Estimates from a network trained on simulations (not calculations):

[ML-DFT (r2SCAN)] tetragonal Al₃Ir₆Ni₂Os₁₂Ru₄ (I4/mmm, No. 139): Fermi-surface rms average of vF = 3.81 ×10⁵ m/s
[ML-r²SCAN+rVV10 with HSE06 band edges] TiRe(100) (Pm3̄m) deposited on CaSnO₃(010) (Pnma) (remark: this method failed a lab check): hole Schottky barrier = 3.69 eV
[ML-DFT (r2SCAN)] tetragonal Ag₄Ba₂Ga₃In (P4̄m2, No. 115): spectral width of the hyperbolic regime = 0.000 eV
[ML-r²SCAN+rVV10] hexagonal Cs₂O₃Os (P6₃/m, No. 176): energy offset ΔE to the next same-spin valence band = 0.000 eV
[ML-DFT (r2SCAN)] Ca5Ti2N6 (P-1), neutral N vacancy: ΔM_tot per vacancy = 1.004 μB
[ML-r²SCAN+U and HSE06] BiMgO3 (R3): highest polar longitudinal optical phonon frequency = 617 cm^-1
[ML-DFT (r2SCAN)] orthorhombic CuLa₂Mg₄Pd (Amm2, No. 38): C33 = 89 GPa
[ML-r²SCAN+rVV10] monoclinic KRbS₂SiTe (P2₁, No. 4): electron effective mass mn* (density of states) = 1.71 m_e
[ML-r²SCAN+U] orthorhombic As₂Cr₂O₉Rb₂ (Pnma, No. 62): vibrational free energy at 200 K = 56.2 meV/atom
[ML-DFT (r2SCAN)] orthorhombic O₃PtSr (130) surface (Cmcm, No. 63): half the trace of the surface stress tensor (tensile positive) = 1.99 N/m
[ML-DFT (r2SCAN)] NiMoBi (P-62m): zero-point energy correction = 27.0 meV/atom
[ML-r²SCAN+U+rVV10] Li12CaMn5Fe2Cl28 (I4/mmm): maximum spin moment within an atomic sphere = 4.41 μB
[ML-DFT (r2SCAN)] tetragonal GeIr₂LaSn (P4/nmm, No. 129): reflectance at the local minimum of the reflection spectrum = 41.4 %
[ML-DFT (r2SCAN)] tetragonal FePdZn₂ (I4/mmm, No. 139): negative ratio of transverse to axial strain = 0.345
[ML-GW (G0W0 from r²SCAN)] tetragonal Bi₂ClHoO₄ (P4/mmm, No. 123) (remark: 4f levels left out): bandgap calculated with spin–orbit coupling (SOC) = 2.77 eV
[ML-r²SCAN+rVV10 with HSE06 band edges] Li₂AgSb(110) (F4̄3m) on a MoS₂(0001) (P6₃/mmc) substrate: band offset CBM(Li₂AgSb) − CBM(MoS₂) = 0.72 eV